Estimates from a network trained on simulations (not first-principles results)

Crystal, Space group, Case, Method, Remark, Result
Zr3In on InAlP2(110), -, -, ML-DFT-r2SCAN, -, areal energy density of the interface -0.51 J/m^2
SrWO4(001) (I41/a) deposited on Ir3Ge7(110) (Im-3m), -, -, ML-r2SCAN+rVV10, this method failed a lab check, work of separation W_sep 0.69 J/m^2
CaCu2GeSe4, #121, "Cu_Ca–Ca_Cu double antisite, charge: 0", ML-DFT-r2SCAN, -, site-exchange energy for two neighboring atoms 0.95 eV
CuScRe2O8, P-1, -, ML-DFT-r2SCAN, without LO-TO splitting, highest Γ-point phonon frequency 901 cm⁻¹
Ag3Cd4SrF13, #2, -, ML-DFT-r2SCAN, -, conduction-band effective mass 0.47 mₑ
zirconium, #194, Hf in dilute solid solution, ML-DFT-r2SCAN, -, heat of solution with respect to the pure elemental solute 0.12 eV
1L-MoSSe (S side down) on a PdBi2 electrode, -, -, ML-r2SCAN+rVV10 with HSE06 band edges, this method failed a lab check, Schottky barrier height for electrons 0.19 eV
"a-Ca–Al–La (69 at.% Ca, 21 at.% Al and 10 at.% La)", -, -, ML-DFT-r2SCAN, a learned potential made the glass, mass density 2.15 g cm⁻³
Ir(001) deposited on SrMoO4(001) (scheelite structure), -, -, ML-r2SCAN+rVV10 with HSE06 band edges, -, Schottky barrier height for electrons 1.40 eV
Sr5BaTe6, #12, "(111) face, from the bulk band edges", ML-DFT-HSE06, -, ionisation energy 4.83 eV
"TiOs–Si(111) interface, with interfacial Ge", -, -, ML-r2SCAN with HSE06 band edges, this method failed a lab check, Schottky barrier height for electrons 0.39 eV
calcium indium oxide, #74, missing In atom, ML-DFT-HSE06, further charges may be stable, (+/0) charge transition level above the VBM 1.03 eV
"crystalline Ti3Nb gate electrode on a-ZrO2, with 4.5 O/nm² at the interface", -, -, ML-DFT-r2SCAN, a learned potential made the glass; this method failed a lab check, "Φ_m,eff 3.59 eV"
"melt-quenched amorphous Ge–As–Te–S (36 at.% Ge, 26 at.% As, 27 at.% Te and 11 at.% S)", -, -, an ML model of a learned potential, -, mass density 4.84 g cm⁻³
Co3Tc gate electrode on a-ZrO2, -, -, ML-DFT-r2SCAN, a learned potential made the glass; this method failed a lab check, "Φ_m,eff 4.38 eV"
MnMgTe8, #124, -, ML-r2SCAN+rVV10, -, B_0 32.8 GPa